Predictions of a model fitted to DFT for known or invented materials (not calculations)

With ML-r²SCANh, we obtain for Cs$_4$La$_4$Ta$_7$TcO$_{28}$ in Cm, monoclinic a formation energy per atom of -3.1 eV per atom.